Compound & Symmetry & Functional & Result \\
\hline
HgNi6Ge & P-6m2, #187 & ML-r²SCAN & plasma frequency 3.28 eV \\
Pd12Sb2Ge5 & C2/m, #12 & ML-r²SCAN & plasma frequency 3.42 eV \\
Ag8Co3In6ZnLa6 & I-4m2, #119 & ML-r²SCAN & plasma frequency 2.10 eV \\
NbGaSbO5 & C2, #5 & ML-r2SCAN+rVV10 & plasma frequency 1.71 eV \\
Y5Au & C2/m & ML-r²SCAN & plasma frequency 2.30 eV \\
MoCr2V4Mn9 & Cmmm, #65 & ML-r²SCAN & plasma frequency 3.54 eV \\
AlCu2Y2 & Immm, #71 & ML-r²SCAN & plasma frequency 3.95 eV \\
AuRuLa & Imma, #74 & ML-r²SCAN & plasma frequency 3.56 eV \\
PdHf5Sb3 & P63/mcm, #193 & ML-r²SCAN & plasma frequency 2.97 eV \\
BaMn3In9Rh13 & Pm & ML-r²SCAN & plasma frequency 2.71 eV \\
Zn2Cu4Ge & Cmmm, #65 & ML-r²SCAN & plasma frequency 7.03 eV \\
YSc2Se4 & P2/m & ML-r²SCAN & plasma frequency 3.30 eV \\
W3MoAl2Y12 & Immm, #71 & ML-r²SCAN & plasma frequency 1.73 eV \\
CuRh3Y4 & P4/mmm, #123 & ML-r²SCAN & plasma frequency 4.66 eV \\
Pt3IrCo2Sc4La & P-6m2, #187 & ML-r²SCAN & plasma frequency 2.37 eV \\
MgInAs7Ir7 & Fm-3m, #225 & ML-r²SCAN & plasma frequency 3.20 eV \\
Ga4Pt3NiBa2 & P-4m2, #115 & ML-r²SCAN & plasma frequency 4.10 eV \\
In2RuHf6 & P-62m, #189 & ML-r²SCAN & plasma frequency 3.46 eV \\
Ca2BiS & R-3m & ML-r2SCAN+rVV10 & plasma frequency 3.98 eV \\
Ca2O2Ge & C2/m, #12 & ML-r²SCAN & plasma frequency 2.26 eV \\
BiPd9Sb2 & P4/mmm, #123 & ML-r²SCAN & plasma frequency 3.69 eV \\
GaRhNb2 & Pmmm, #47 & ML-r²SCAN & plasma energy in r2SCAN 5.79 eV \\
MnAl2GeRh4 & P-4m2, #115 & ML-r²SCAN & plasma frequency 4.08 eV \\
Ca3Sr6Ba2 & Immm, #71 & ML-r²SCAN & plasma frequency 1.50 eV \\